| crystal | space group | system | theory | remark | result |
|---|---|---|---|---|---|
| monoclinic Cs2YZn2FeO6 | #11 | - | ML-r2SCAN+rVV10 | - | isotopically pure average lattice thermal conductivity at 300 K (r2SCAN, BTE) 2.61 W/(m K) |
| orthorhombic H3C4N3Cl2 | #58 | - | ML-HSE06 hybrid DFT | - | estimated electronic band gap 3.94 eV |
| rhombohedral BaBiO3 | #148 | Ba vacancy diffusion, ion charge: 2, path: the easiest | ML-r2SCAN on a learned potential's paths | - | migration energy barrier 2.12 eV |
| orthorhombic SrNbBrO3 | #62 | - | ML-r2SCAN meta-GGA | - | estimated electronic band gap 3.20 eV |
| cubic Eu2GdSbO6 | #225 | - | ML-r2SCAN meta-GGA | - | electron effective mass m* 0.47 m_e |
| trigonal Cd2TeS(11-20) slab | #156 | - | ML-r2SCAN meta-GGA | - | E_vac − E_VBM 5.61 eV |
| PdSn4 on In2AsP(001) | - | - | ML-r2SCAN meta-GGA | - | interfacial energy per unit area (γ_int) 0.56 J m⁻² |
| orthorhombic Ti3NaB5 | #74 | - | ML-r2SCAN meta-GGA | - | ρ(300 K) 18.4 μΩ cm |
| TaN(10-11) (P-62m) on top of wurtzite-stannite Cu2HgSiSe4(110) | - | - | ML-r2SCAN+rVV10 with HSE06 band edges | this method failed a lab check | electron barrier height 0.10 eV |
| face-centered cubic Au(111)/cubic YPd3(100) | - | - | ML-r2SCAN+rVV10 | this method failed a lab check | work of separation W_sep 3.09 J m⁻² |
| SrGe/GaAs(001) | - | - | ML-r2SCAN meta-GGA | - | interfacial energy per unit area (γ_int) -0.40 J m⁻² |
| orthorhombic NiSi(001) on top of orthorhombic Ba2ZnBi2(010) | - | - | ML-r2SCAN+rVV10 with HSE06 band edges | this method failed a lab check | electron barrier height 0.11 eV |
| amorphous Ta55Al34Mo11 oxynitride with 11% N | - | - | ML-r2SCAN+rVV10 | a learned potential made the glass | modulus of elasticity 113 GPa |
| Tl in Cu at 450 K | - | - | ML-r2SCAN meta-GGA | - | ΔG_seg at grain boundaries -0.76 eV |
| amorphous La0.55Si0.23Al0.22O1.62 | - | - | ML-r2SCAN meta-GGA | a learned potential made the glass | energy of formation per atom -3.44 eV per atom |
| YZrFe6B4 | Pmmm | (001) surface | an ML model of the study of adsorption in HSE06+D4 (starting from r2SCAN's structures) | - | CO adsorption energy (HSE06+D4) -2.81 eV |
| ScSi/InGaAs2(110) | - | - | ML-r2SCAN meta-GGA | - | interfacial energy per unit area (γ_int) -0.16 J m⁻² |
| NdBiOS2 | P43212 | - | ML-r2SCAN meta-GGA | - | electron effective mass m* 0.40 m_e |
| orthorhombic MoPo2O7 | #31 | - | ML-r2SCAN meta-GGA | - | total (electronic + ionic) dielectric constant 23.5 |
| trigonal NaInHgCl6 | #149 | - | ML-r2SCAN meta-GGA | - | hole effective mass mp* 4.3 m_e |
| P63/mmc Ti2AlN(0001) on P3121 Te(10-10) | - | - | ML-r2SCAN+rVV10 with HSE06 band edges | this method failed a lab check | electron barrier height 0.38 eV |
| hexagonal LiV2N3 | #193 | N vacancy diffusion, path: the easiest | ML-r2SCAN on a learned potential's paths | - | migration energy barrier 1.70 eV |
| monolayer PtTe2 on Td-MoTe2 | - | - | ML-r2SCAN+rVV10 | - | energy per unit area to separate the interface into unrelaxed slabs 0.28 J m⁻² |
| cubic U4Mn9Si8 | #225 | - | ML-r2SCAN meta-GGA | - | plasma frequency 1.45 eV |